Machine-learning estimates for possibly hypothetical materials (not simulated directly)

monoclinic Ba6Rh2Cu (#12) by ML-r²SCAN+rVV10 → ΔEf -0.12 eV atom⁻¹
rhombohedral ZrSi15S32 (#166) by ML-r²SCANh → ΔEf -0.71 eV atom⁻¹
monoclinic CsPd2GeAs (#11) by ML-r²SCAN → ΔEf -0.43 eV atom⁻¹
rhombohedral AuInS2 (#166) by ML-r²SCAN → ΔEf -0.51 eV atom⁻¹
Mg4CdTe5 (P3m1) by ML-r²SCAN+rVV10 → ΔEf -0.92 eV atom⁻¹
BiMnVO5 (P21/c) by ML-r²SCAN → ΔEf -2.08 eV atom⁻¹
HfIn6Ga6Co2Re6 (P-3m1) by ML-r²SCAN → ΔEf -0.01 eV atom⁻¹
trigonal Al3Si4Sb3 (#143) by ML-r²SCAN+rVV10 → ΔEf -0.05 eV atom⁻¹